Within an ML model of a learned potential, a-Mg–Si–Ti–Al–O (19.7 at.% Mg, 15.7 at.% Si, 2.8 at.% Ti, 2 at.% Al and 59.8 at.% O) is found to have a mass density of 2.73 g/cc.

Within an ML model of a learned potential, a-GeSbTeS (atomic ratio Ge:Sb:Te:S = 3:7:63:27) is found to have a mass density of 5.07 g/cc.

Within an ML model of a learned potential, glassy S87As9Ga4 is found to have a mass density of 2.27 g/cc.

a-Ti–Si–Al–O (26 at.% Ti, 5.4 at.% Si, 2.4 at.% Al and 66.3 at.% O) was studied in an ML model of a learned potential, where its mass density equals 3.83 g/cc.

a-SiAsTe (atomic ratio Si:As:Te = 12:59:29) was studied in an ML model of a learned potential, where its mass density equals 4.70 g/cc.

Within an ML model of a learned potential, amorphous Ge54Mg16Sc16Y14 oxide is found to have a mass density of 3.94 g/cc.

Within an ML model of a learned potential, amorphous Sc62Ta38 oxynitride with 26% N is found to have a mass density of 5.70 g/cc.

Within an ML model of a learned potential, amorphous Ge24S65Te11 is found to have a mass density of 2.81 g/cc.

Within an ML model of a learned potential, a-GeAsSe (atomic ratio Ge:As:Se = 15:15:70) is found to have a mass density of 4.03 g/cc.

a-GeAsSeS (atomic ratio Ge:As:Se:S = 31:12:31:26) was studied in an ML model of a learned potential, where its mass density equals 3.76 g/cc.

a-Si–Al–Y–O–N (23.1 at.% Si, 11.2 at.% Al, 5.6 at.% Y, 37.9 at.% O and 22.3 at.% N) was studied in an ML model of a learned potential, where its mass density equals 3.17 g/cc.

a-Si–La–Mg–O–N (26.5 at.% Si, 9.2 at.% La, 2.7 at.% Mg, 45.6 at.% O and 16 at.% N) was studied in an ML model of a learned potential, where its mass density equals 3.71 g/cc.

amorphous Si53Al44Ta3 oxynitride with 36% N was studied in an ML model of a learned potential, where its mass density equals 3.01 g/cc.

a-Si–Y–O (32.5 at.% Si, 1 at.% Y and 66.5 at.% O) was studied in an ML model of a learned potential, where its mass density equals 2.26 g/cc.

a-La–Al–Si–O (23.6 at.% La, 8.9 at.% Al, 6.2 at.% Si and 61.2 at.% O) was studied in an ML model of a learned potential, where its mass density equals 5.09 g/cc.

a-Si–Al–O–N (35.7 at.% Si, 1.9 at.% Al, 38.7 at.% O and 23.7 at.% N) was studied in an ML model of a learned potential, where its mass density equals 2.62 g/cc.

a-GeAsTeS (atomic ratio Ge:As:Te:S = 24:24:41:11) was studied in an ML model of a learned potential, where its mass density equals 4.82 g/cc.

Within an ML model of a learned potential, amorphous Al45Ta39Si16 oxide is found to have a mass density of 4.71 g/cc.

Within an ML model of a learned potential, amorphous Sb35Al34Y31 oxide is found to have a mass density of 4.41 g/cc.

Within an ML model of a learned potential, amorphous Ge19Si11Se70 is found to have a mass density of 3.57 g/cc.

a-GaAsTeSe (atomic ratio Ga:As:Te:Se = 3:16:68:13) was studied in an ML model of a learned potential, where its mass density equals 5.44 g/cc.

Within an ML model of a learned potential, amorphous Al45Si33Ta22 oxide is found to have a mass density of 3.71 g/cc.

Within an ML model of a learned potential, a-GaGeAsSe (atomic ratio Ga:Ge:As:Se = 6:17:35:42) is found to have a mass density of 4.47 g/cc.

Within an ML model of a learned potential, amorphous Si23Se51Te26 is found to have a mass density of 3.84 g/cc.